# Surrogate-model predictions for materials that may not exist (not simulated directly)

With ML-r2SCAN, we obtain for Al2O3-SnO2-In2O3 glass (47.3 mol% SnO2 and 5.3 mol% In2O3, balance Al2O3) (remark: a learned potential made the glass) a total dielectric constant (electronic + ionic) of 11.3.

Calculations on amorphous Cr83Si17 oxide with ML-r2SCAN (remark: a learned potential made the glass) yield a total dielectric constant (electronic + ionic) of 9.5.

With ML-r2SCAN, we obtain for amorphous Al55Pb45 oxide (remark: a learned potential made the glass) a total dielectric constant (electronic + ionic) of 13.8.

With ML-r2SCAN, we obtain for Te0.87Ti0.13O2 glass (remark: a learned potential made the glass) a total dielectric constant (electronic + ionic) of 24.3.

Calculations on B2O3-CaO glass (48.5 mol% CaO, balance B2O3) with ML-r2SCAN (remark: a learned potential made the glass) yield a total dielectric constant (electronic + ionic) of 7.28.

With ML-r2SCAN, we obtain for amorphous Sb85P15 oxide (remark: a learned potential made the glass) a total dielectric constant (electronic + ionic) of 14.9.

With ML-r2SCAN, we obtain for SiO2-Al2O3-SnO2-TiO2 glass (21.3 mol% SnO2, 18.3 mol% Al2O3 and 17.8 mol% TiO2, balance SiO2) (remark: a learned potential made the glass) a total dielectric constant (electronic + ionic) of 8.3.

Calculations on Al2O3-HfO2-TiO2 glass (35.6 mol% HfO2 and 16.3 mol% TiO2, balance Al2O3) with ML-r2SCAN (remark: a learned potential made the glass) yield a total dielectric constant (electronic + ionic) of 12.8.